Machine-learning estimates, not calculations

compound; symmetry; case; theory; remark; result
CuAu-I ordered In0.5Ga0.5As; -; Cr_i-Nb_In, ordered arrangement of the alloy atoms; surrogate HSE06 hybrid DFT; -; association energy (Fermi energy at mid-gap, energy cost of separating the pair) 0.48 eV
trigonal La2O3; P-3m1, #164; diffusion of the Cu_La-Vac_La complex, hexagonal, 5- charge state; ML-predicted r2SCAN meta-GGA; -; migration barrier 1.28 eV
C; Fd-3m; Ti on C's site next to interstitial Co; surrogate HSE06 hybrid DFT; shallow levels aren't counted; trap level E_t − E_v (+/0) 3.15 eV
h-BN; P63/mmc; F on N's site next to Mg on B's site; ML-estimated HSE06 hybrid DFT; shallow levels aren't counted; trap level E_t − E_v (+/0) 3.79 eV
zinc-blende Si0.5Ge0.5; F-43m, #216; H_Ge-Au_Ge, ordered arrangement of the alloy atoms; ML-predicted HSE06 hybrid DFT; -; association energy (Au_Ge[0] + H_Ge[-] ⇌ (Au_Ge–H_Ge)[-], energy cost of separating the pair) 0.7 eV
alpha-quartz SiO2; -; Y_Si-Y_Si; ML-HSE06 hybrid DFT; -; association energy (Y_Si[0] + Y_Si[+] ⇌ (Y_Si–Y_Si)[+], energy cost of separating the pair) 1.78 eV
diamond cubic Si; Fd-3m; interstitial vanadium (V, which isn't a vacancy) next to interstitial vanadium (V, which isn't a vacancy); estimated HSE06 hybrid DFT; shallow levels aren't counted; trap depth E_c − E_t (+/0) 0.41 eV
2H-WS2; -; K_i-Mo_W; ML-estimated HSE06 hybrid DFT; -; association energy (Mo_W[0] + K_i[+] ⇌ (Mo_W–K_i)[+], energy cost of separating the pair) -0.07 eV
rhombohedral Al2O3; R-3c, #167; Ag diffusing interstitially, corundum, neutral charge state; ML-estimated r2SCAN meta-GGA; -; migration barrier 1.3 eV
molybdenite (MoS2); P6_3/mmc, #194; O_S-Ga_Mo; ML-HSE06 hybrid DFT; shallow levels aren't counted; trap level E_t − E_v (2-/3-) 1.11 eV
GaAs; -; F_As-C_As; estimated HSE06 hybrid DFT; shallow levels aren't counted; trap level E_t − E_v (0/-) 0.96 eV
fluorite CaF2; -; O_i-Cl_F; surrogate HSE06 hybrid DFT; -; association energy (Cl_F[0] + O_i[-] ⇌ (Cl_F–O_i)[-], energy cost of separating the pair) 0.6 eV